# Predictions of a model fitted to DFT for known or invented materials (not first-principles results)

According to ML-r²SCAN, TaC on 3C-SiC(110) has an interfacial energy γ of 2.7 J m-2.